Rough figures, taken from calculations and perturbed at random.

Going by approximate hybrid DFT (HSE06), the binding energy E_b for Si(As)′ + H(i)• ⇌ (Si(As)–H(i))× (positive = bound) for the H-Si pair (H(i)–Si(As)) in cubic gallium(III) arsenide should be about 0.9 eV.
The approximate hybrid DFT (HSE06) binding energy E_b for Cl(O)• + H(i)• ⇌ (Cl(O)–H(i))•• (positive = bound) for the H-Cl pair (H(i)–Cl(O)) in cuprite (dicopper oxide) is about 0.26 eV.
When the vacancy-Hf pair (Va(O)–Hf(La)) in hexagonal lanthanum(III) oxide is treated with approximate DFT (r2SCAN), the binding energy E_b for Hf(La)• + Va(O)•• ⇌ (Hf(La)–Va(O))••• (positive = bound) is 0.5 eV.
This section concerns As on C's site next to interstitial C in C (Fd-3m), whose binding energy E_b for As(C)• + C(i)′ ⇌ (As(C)–C(i))× (positive = bound) in approximate hybrid DFT (HSE06) is 4.29 eV.
With the approximate hybrid DFT (HSE06) functional, the binding energy E_b for Fermi level at the valence band maximum (positive = bound) for the P-Al pair (P(C)–Al(C)) in diamond (carbon) works out to about -0.34 eV.
System: the F-B pair (F(i)–B(Si)) in alpha-quartz silicon dioxide (remark: B_Si–F_i(-2) is lower with its parts further apart; B_Si–F_i can rearrange into a lower defect; F_i can rearrange into a lower defect); functional: approximate hybrid DFT (HSE06); binding energy E_b for Fermi level at the conduction band minimum (positive = bound): -1.82 eV.
At the approximate DFT (r2SCAN) level, the binding energy E_b for Hf(Si)′ + Si(N)′ ⇌ (Hf(Si)–Si(N))′′ (positive = bound) for the Si-Hf pair (Si(N)–Hf(Si)) in beta-trisilicon tetranitride is about -0.35 eV.
For the vacancy-Al pair (Va(Zn)–Al(Zn)) in sphalerite zinc telluride, the binding energy E_b for Fermi level at the conduction band minimum (positive = bound) at the approximate hybrid DFT (HSE06) level of theory is 0.34 eV.
Result for the vacancy-Na pair (Va(O)–Na(Mg)) in rock salt magnesia, approximate hybrid DFT (HSE06) level, binding energy E_b for Fermi level at the conduction band minimum (positive = bound): about 0.13 eV.
For the binding energy E_b for Al(In)× + C(O)•••••• ⇌ (Al(In)–C(O))•••••• (positive = bound) for the C-Al pair (C(O)–Al(In)) in bixbyite indium sesquioxide (remark: Al_In–C_O(+6) may not be converged; C_O(+6) may not be converged), the approximate hybrid DFT (HSE06) value is about 1.08 eV.
The binding energy E_b for Ba(Hf)• + Sn(Hf)× ⇌ (Ba(Hf)–Sn(Hf))• (positive = bound) for Ba on Hf's site next to Sn on Hf's site in monoclinic HfO2 (P21/c) (remark: the host may rearrange around Ba_Hf–Sn_Hf(+1); a lower state of Ba_Hf–Sn_Hf(+1) may be missing; the host may rearrange around Ba_Hf(+1); a lower state of Ba_Hf(+1) may be missing), according to approximate DFT (r2SCAN), is about 0.64 eV.
Evaluating the binding energy E_b for Fermi level at the valence band maximum (positive = bound) for the Cu-La pair (Cu(i)–La(Al)) in α-aluminium oxide (remark: La_Al–Cu_i(+4) may not be converged) with approximate hybrid DFT (HSE06) gives -0.65 eV.
The short answer is that the approximate DFT (r2SCAN) binding energy E_b for Ag(Zn)′ + F(O)• ⇌ (Ag(Zn)–F(O))× (positive = bound) for Ag on Zn's site next to F on O's site in wurtzite ZnO (P63mc) is 0.59 eV.
As for B on Ge's site next to Ga on Ge's site in diamond-cubic Ge (Fd-3m), the binding energy E_b for Fermi level at the conduction band minimum (positive = bound) with approximate hybrid DFT (HSE06) comes out at about -0.3 eV.
